Estimates for ideal, clean interfaces

Crystal; Method; Remark; Interfacial work of separation [J m⁻²]
Cu (001) on top of quartz-type GeO2 (0001); ML-estimated r²SCAN+rVV10; this method failed a lab check: a work of adhesion's change between two substrates; 0.53
NbAs2 (20-1)/MgCu2 (100) interface; ML-estimated r²SCAN+rVV10; -; 2.26
P63/mmc C(0001) on I4/m Nb5Se4(110); ML-estimated r²SCAN+rVV10; -; 0.34
TiIr3 (100)/VIr3 (110) interface; ML-estimated r²SCAN+rVV10; -; 5.93
LaGa2 (10-12)/BaSnO3 (100) interface; ML-estimated r²SCAN+rVV10; this method failed a lab check: work of separation; 2.74
In (110)/KLaTe2 (01-12) interface; ML-estimated r²SCAN+rVV10; this method failed a lab check: work of separation; 0.49
IrSi (101)/Ga (001) interface; ML-estimated r²SCAN+rVV10; -; 2.12
TiO (001)/Ag2SO4 (001) interface; ML-estimated r²SCAN+rVV10; this method failed a lab check: work of separation; 2.12
Pmc21 AlGaN2(010) [wurtzite (10-10)] on P21/c Ba2TiO4(010); ML-estimated r²SCAN+rVV10; -; 1.12
CuPd (110) on top of SrMoO3 (110); ML-estimated r²SCAN+rVV10; this method has passed no lab check, and failed one on pairs that react; 1.67
body-centered cubic W (110)/InF3 (0001) interface; ML-estimated r²SCAN+rVV10; this method failed a lab check: work of separation; 1.35
P-3m1 NiTe2(0001) on I-42d CuInS2(110); ML-estimated r²SCAN+rVV10; this method failed a lab check: work of separation; 0.43
W5Si3 (110)/BaMgF4 (010) interface; ML-estimated r²SCAN+rVV10; this method failed a lab check: work of separation; 0.58
Sb2Te2Se (0001)/MgCl2 (0001) interface; ML-estimated r²SCAN+rVV10; -; 0.18
Ni3Si (110)/Zn2SnO4 (010) [spinel (110)] interface; ML-estimated r²SCAN+rVV10; this method failed a lab check: work of separation; 2.96
TmTl (111)/hexagonal La (0001) interface; ML-estimated r²SCAN+rVV10; -; 2.05